Surrogate-model predictions

CoSi2(110) (Fm-3m) on a LiBr(100) (Fm-3m) substrate by ML-estimated r²SCAN+rVV10 (remark: this method failed a lab check: work of separation) → work of separation 0.3 J/m²
Cr(100) (Im-3m) on an YPd3(111) (Pm-3m) substrate by ML-estimated r²SCAN+rVV10 → work of separation 2.7 J/m²
Pm-3m LaSn3(110) on I-42d CuGaTe2(110) by ML-estimated r²SCAN+rVV10 (remark: this method failed a lab check: work of separation) → work of separation 0.9 J/m²
TiSi2(010) (Cmcm) on a ZnO(10-10) (P6_3mc) substrate by ML-estimated r²SCAN+rVV10 (remark: this method failed a lab check: work of separation) → work of separation 2.2 J/m²
Ta2AlC(0001) (P6_3/mmc) on a BaMoO3(110) (Pm-3m) substrate by ML-estimated r²SCAN+rVV10 → work of separation 2.8 J/m²
SrRuO3(010) (Pnma) on a ZrS(001) (P4/nmm) substrate by ML-estimated r²SCAN+rVV10 → work of separation 3.1 J/m²
LaNi2(111) (Fd-3m) on a Cu3Au(111) (Pm-3m) substrate by ML-estimated r²SCAN+rVV10 → work of separation 2.8 J/m²
SrPd2(100) (Fd-3m) on a KTaO3(110) (Pm-3m) substrate by ML-estimated r²SCAN+rVV10 (remark: this method failed a lab check: work of separation) → work of separation 1.3 J/m²
Au(110) (Fm-3m) on a Sr3SiO(100) (Pnma) substrate by ML-estimated r²SCAN+rVV10 (remark: this method failed a lab check: work of separation) → work of separation 2.4 J/m²
NiAl(110) (Pm-3m) on a ZnWO4(110) (P2/c) substrate by ML-estimated r²SCAN+rVV10 (remark: this method failed a lab check: work of separation) → work of separation 1.4 J/m²
K3Sb(0001) (P6_3/mmc) on a LaYO3(110) (Pnma) substrate by ML-estimated r²SCAN+rVV10 → work of separation 0.8 J/m²
Fe(110) on TiB(101) (FeB structure) by ML-estimated r²SCAN+rVV10 (remark: this method has passed no lab check, and failed one on pairs that react) → work of separation 4.4 J/m²